ML-r2SCAN predicts that ZnGa₃Rh₈Mn₄ (R3̄m) has a plasma frequency of 3.78 eV.
ML-r2SCAN gives NbZr₂ScO (P4/mmm) a plasma frequency of 4.47 eV.
ML-r2SCAN predicts that BaGa3Te9S3 (Pm-3m) has a plasma frequency of 2.50 eV.
ML-r2SCAN predicts that Zn₆Mg₃Li₂₁Sb₄S₂ (Cmmm) has a plasma frequency of 2.96 eV.
ML-r2SCAN gives Y3Pd2Zn7 (R-3m) a plasma frequency of 4.25 eV.
ML-r2SCAN predicts that Al₅Au₂Ti (Pmma) has a plasma frequency of 3.61 eV.
ML-r2SCAN gives CaYAuZn (F-43m) a plasma frequency of 4.98 eV.
ML-r2SCAN predicts that RuSr₃Cu (P3m1) has a plasma frequency of 2.74 eV.
ML-r2SCAN gives Au₃Pt₅V₂Sr₂ (I4/mmm) a plasma frequency of 2.75 eV.
ML-r2SCAN gives CuNiLaGe₂ (Pmn2₁) a plasma frequency of 4.61 eV.
ML-r²SCAN, from the Fermi surface predicts that Zr₄YN (C2/c) has a mean plasma frequency of 2.07 eV.
ML-r2SCAN predicts that Zr3Cd18Ir2Pt4 (P42/mnm) has a plasma frequency of 3.00 eV.
ML-r2SCAN predicts that Al₉Pt₂La (I4₁/amd) has a plasma frequency of 3.24 eV.
ML-r²SCAN+rVV10, from the Fermi surface predicts that SnHf₄C₃ (P6₃/mmc) has a mean plasma frequency of 4.39 eV.
ML-r2SCAN gives In5Ir2Nb (I4/mcm) a plasma frequency of 3.18 eV.
ML-r2SCAN predicts that antiperovskite AlNd₃C has a plasma frequency of 1.68 eV.
ML-r2SCAN predicts that Au₃PdMg₂ (P6₃/mmc) has a plasma frequency of 5.70 eV.
ML-r2SCAN predicts that Pt₃Y₈Se₄S (R3̄m) has a plasma frequency of 2.42 eV.
ML-r2SCAN gives AuMg₂H (Cmcm) a plasma frequency of 5.68 eV.
ML-r2SCAN gives Zr₃Zn₃Mo₄Sc₂ (C2/c) a plasma frequency of 2.32 eV.
ML-r2SCAN predicts that Nb₄C₂As (Cmcm) has a plasma frequency of 3.21 eV.
ML-r2SCAN predicts that Zn₄PtRhGe₂ (P6̄m2) has a plasma frequency of 5.07 eV.
ML-r2SCAN gives V12MgSn3 (Pmmm) a plasma frequency of 1.39 eV.
ML-r2SCAN predicts that GaMnSc₅Te₅ (P1) has a plasma frequency of 1.25 eV.
ML-r2SCAN predicts that SnGaGe₂ (I4̄2d) has a plasma frequency of 4.80 eV.
ML-r2SCAN gives B19′ CuZr martensite a plasma frequency of 2.97 eV.
ML-r2SCAN predicts that Pa₄HfO₁₀ (P1̄) has a plasma frequency of 0.87 eV.
ML-r2SCAN predicts that Cu₃Fe₃VTi₂ (Pmma) has a plasma frequency of 3.21 eV.
ML-r2SCAN gives Ir₄PdCo₄ (Cmm2) a plasma frequency of 3.77 eV.
ML-r²SCAN+rVV10 gives Cu₃Ti₃Sb₄ (P4/mmm) a plasma frequency of 2.70 eV.
ML-r2SCAN predicts that OsTi₃V₆O₁₈ (P1) has a plasma frequency of 0.35 eV.
ML-r2SCAN gives Ga₅Au₂Sr (Immm) a plasma frequency of 5.24 eV.